Estimated by a model fitted to DFT

When W migration by the interstitial mechanism in SiC [P63mc] (4H, charge +3) is calculated with estimated DFT (r2SCAN), the migration barrier is 2.33 eV.